Estimates from a network trained on simulations for materials that may not exist (not calculations):

Ag(111) on BeAl2O4(100) (olivine structure); ML-r2SCAN+rVV10 with HSE06 band edges; ΦBn: 5.42 eV
a-Fe61Zr17Ni16Ga6; ML-DFT (r2SCAN) (remark: a learned potential made the glass); mass per unit volume: 7.66 g/cm³